Throughout this document, values are a machine-learned model's estimates of what the named functional would produce, not calculations or measurements. Some random noise has been added.

The surrogate HSE06 number for the complex binding energy for neutral defects (positive means attraction) of a nearest-neighbor Nᵢ–Agᵢ pair in cubic diamond (carbon) is 5.54 eV.
In the surrogate HSE06 description of the (Ca(Al) + H(i)) complex in wurtzite AlN, the binding energy of the complex for neutral defects (energy released on pairing) is about 4.2 eV.
The surrogate HSE06 complex binding energy for neutral defects (energy cost of separating the pair) for Ga-site Au complexed with Ti at an interstitial site (Au_{Ga}–Ti_{i}) in GaSb is 1.4 eV.
Property: pair binding energy (neutral pair from neutral constituents, positive means attraction); system: Fe on B's site next to interstitial Zn in BN (F-43m); surrogate HSE06 value: 3.71 eV.
Surrogate HSE06 puts the binding energy (positive if they attract) (between neutral defects) for the Fe–Mo complex (Fe_Ga–Mo_i) in gallium nitride (GaN) at 3.04 eV.
Surrogate HSE06 predicts the binding energy (positive if they attract) (between neutral defects) for a defect pair of antimony replacing tellurium and germanium replacing zinc (Sb(Te)–Ge(Zn)) in ZnTe (F-43m) to be 2.3 eV.
The table lists the surrogate HSE06 binding energy (positive if they attract) (between neutral defects) for the complex formed by a substitutional phosphorus impurity at the gallium site and a substitutional oxygen impurity at the arsenic site in CuAu-I ordered GaInAs2 (atomically ordered alloy) as 1.7 eV.
Property: E_bind (neutral defects, energy released on pairing); system: the Bi_As–Mo_Al pair in B3 AlAs; surrogate HSE06 value: 0.4 eV.
With surrogate HSE06, the defect-pair binding energy (all species neutral, positive for attraction) for monolayer MoSe2 containing the Li_Mo substitutional defect and phosphorus at a site normally held by Se as nearest neighbours is 0.9 eV.
Result for a selenium substitutional on sulfur next to a vanadium substitutional on molybdenum in molybdenite (MoS<sub>2</sub>) (P6<sub>3</sub>/mmc), surrogate HSE06 level, pairing energy (positive if bound) for neutral pair from neutral constituents: 0.3 eV.
Checked the surrogate HSE06 association energy for neutral defects (positive if bound) for the C–Re complex (C_{i}–Re_{Ga}) in zinc-blende gallium antimonide and got 2.8 eV.
Using surrogate HSE06, we find that the binding energy Eb (neutral pair from neutral constituents, energy cost of separating the pair) for the (Ta_i + Pt_Al) complex in 2H-AlN is 5.32 eV.
When the 1NN complex of an added nitrogen atom on top of the layer with germanium at a site normally held by Mo in monolayer MoSe2 is treated with surrogate HSE06, the complex binding energy (sum of the two neutral formation energies minus that of the neutral pair) is 1.1 eV.
Within surrogate HSE06, the complex binding energy (sum of the two neutral formation energies minus that of the neutral pair) for a complex of an extra hydrogen atom on the monolayer and the palladium adatom at nearest-neighbour separation in monolayer WS2 comes to 1.9 eV.
